Surrogate-model predictions for known or invented materials (not calculations)

## MgS0.0625Se0.9375/In0.5625Al0.0625Ga0.375As heterojunction grown on MgTe(001)
ML-HSE06 + spin-orbit coupling results
remark: this method failed a lab check
electron barrier from the first layer into the second layer: -1.25 eV

## Hf-ended orthorhombic perovskite-structured SrHfO3(010) covered by Al(111)
ML-r2SCAN+rVV10 with HSE06 band edges results
Schottky barrier Φn: 1.73 eV